Machine-learning estimates, not calculations

Calculations on a film of nickel (100) on PtSb (10$\bar{1}$1) with ML-predicted r²SCAN+rVV10 yield a work of separation of 3.07 J/m².

With ML-predicted r²SCAN+rVV10, we obtain for P-6m2 LiPd(0001) on F-43m BeS(100) (remark: this method failed a lab check: work of separation) a work of separation of 1.43 J/m².

With ML-predicted r²SCAN+rVV10, we obtain for I4/mcm V5Si3(110) on P63/mmc Tc(0001) a work of separation of 5.31 J/m².

Calculations on a film of vanadium (100) on niobium triselenide (001) with ML-predicted r²SCAN+rVV10 yield a work of separation of 3.33 J/m².